Estimated by a model fitted to DFT

formula	symmetry	case	functional	binding energy (positive if they attract) (Fermi level at the host's own trapped hole's level) [eV]
monoclinic HfO2	P21/c	Y on Hf's site next to interstitial Li	estimated hybrid DFT (HSE06)	-0.01